* BiMgZr2 in P63/mmc, neutral V_Bi, at the Bi-rich extreme: ML-DFT (PBEsol) defect formation enthalpy ΔH_f 3.39 eV
* Mg3Be12In2N12 in P-31m, neutral N vacancy, N-rich: ML-DFT (r2SCAN) defect formation enthalpy ΔH_f 3.70 eV